Estimated by a model fitted to DFT

{"formula": "Fm-3m Rb2TeCl6(100) on P63mc GaN(10-10)", "xc": "ML-predicted r2SCAN+rVV10", "work of separation [J/m²]": 0.45}
{"formula": "Ca(111)/MoN(10−10) interface", "xc": "ML-predicted r2SCAN+rVV10", "remark": "this method has passed no lab check, and failed one on pairs that react", "work of separation [J/m²]": 2.35}